Properties predicted by machine learning for real and hypothetical materials (not calculations):

ML-DFT-r2SCAN predicts that the (0001) surface of copper titanium carbide Cu2Ti4C3 in P-3m1 has a surface energy σ of 1.18 J m-2.
ML-DFT-r2SCAN gives ScNiGa2 on GaP(001) an interfacial energy per unit area (γ_int) of 0.51 J m-2.